Machine-learning estimates, not calculations

crystal & symmetry & system & functional & complex binding energy (($\mathrm{W_{Be}}$-$\mathrm{Li_{i}}$)$^{×}$ from $\mathrm{W_{Be}}$′ + $\mathrm{Li_{i}}^{•}$, isolated defects minus complex) [eV] \\
\hline
wurtzite beryllium oxide & P6$_{3}$mc & W–Li defect pair ($\mathrm{W_{Be}}$–$\mathrm{Li_{i}}$) & estimated HSE & 1.65 \\